Estimated by a model fitted to DFT

tetragonal Cr₅B₃(101) grown on orthorhombic MgGeN₂(010) by ML-predicted r2SCAN+rVV10 (remark: this method failed a lab check: work of separation) => interfacial work of separation 3.29 J/m^2
delafossite PtCoO₂(0001) grown on orthorhombic Ag₃PS₄(010) by ML-predicted r2SCAN+rVV10 (remark: this method failed a lab check: work of separation) => interfacial work of separation 2.64 J/m^2
orthorhombic Cu₂SnTe₃(010) grown on rhombohedral NaN₃(011̄2) by ML-predicted r2SCAN+rVV10 (remark: this method failed a lab check: work of separation) => interfacial work of separation 0.2 J/m^2
monoclinic Co₂Al₉(001) grown on L12 VRh₃(100) by ML-predicted r2SCAN+rVV10 => interfacial work of separation 6 J/m^2
Cmce CoGe2(110) on R3m NiS(02-21) by ML-predicted r2SCAN+rVV10 => interfacial work of separation 2.16 J/m^2
monoclinic MoO₂(010) grown on hexagonal ScB₂(0001) by ML-predicted r2SCAN+rVV10 => interfacial work of separation 4.11 J/m^2
Nb(110) on Al-ended Nb2AlC(0001) (211 MAX structure) by ML-predicted r2SCAN+rVV10 (remark: this method has passed no lab check, and failed one on pairs that react) => interfacial work of separation 4.08 J/m^2
hexagonal Pt₂Ge(101̄1) grown on tetragonal CaO₂(001) by ML-predicted r2SCAN+rVV10 (remark: this method failed a lab check: work of separation) => interfacial work of separation 1.11 J/m^2
hexagonal NaO(101̄0) grown on TiO₂(100) [P4₂/mnm] by ML-predicted r2SCAN+rVV10 => interfacial work of separation 1.17 J/m^2
Pm-3m LaPd3(110) on Pm-3m FeNi3(110) by ML-predicted r2SCAN+rVV10 => interfacial work of separation 3.48 J/m^2
P63/mmc AuSn(0001) on P63/mcm Nb5N6(0001) by ML-predicted r2SCAN+rVV10 => interfacial work of separation 1.97 J/m^2
Fm-3m TiC(100) on Pn-3m Cu2O(110) by ML-predicted r2SCAN+rVV10 (remark: this method failed a lab check: work of separation) => interfacial work of separation 1.83 J/m^2
pyrochlore-type La₂Zr₂O₇(110) grown on orthorhombic ThSe₂(101) by ML-predicted r2SCAN+rVV10 => interfacial work of separation 0.61 J/m^2
Fm-3m Co(111) on R32 Ni3S2(10-11) by ML-predicted r2SCAN+rVV10 => interfacial work of separation 2.53 J/m^2
CuZn(110) coating on OsB₂(210) (ruthenium diboride type) by ML-predicted r2SCAN+rVV10 (remark: this method has passed no lab check, and failed one on pairs that react) => interfacial work of separation 2.91 J/m^2
Fm-3m K2Se(110) on P213 FeSi(110) by ML-predicted r2SCAN+rVV10 => interfacial work of separation 0.87 J/m^2